Ti3C2Cl2 contact to 1L SnO by ML-r2SCAN+rVV10 with HSE06 band edges (remark: this method failed a lab check) => Schottky barrier height for electrons 2.50 eV